Estimates, from a fitted model

# ML-estimated a lattice parameter [Å]; ML-estimated thermal conductivity [W m⁻¹ K⁻¹]
LaFe₀.₈₈Mn₀.₁₂O₃ (R3̄c) = 5.371 4.42
Ce₃Ni₂₀Si₆ (Fm3̄m) = 8.19 14.0
Cd₀.₉Hg₀.₁Cl₂ (R3̄m) = 4.187 1.26
SrMgPdH₄ (P2₁3) = 6.94 2.70
RbZnTe₂ (I4̄m2) = 6.087 1.76
Pt₀.₀₉Cu₀.₉₁O (P4₂/mmc) = 5.077 4.90
La3YO (Pm-3m) = 4.952 19.8
Ga₂PbAg (F4̄3m) = 6.133 26.5